{"formula": "cubic TaCoCrZn", "sg": "F-43m, #216", "xc": "ML-r2SCAN", "volume [Å³/atom]": 13.3}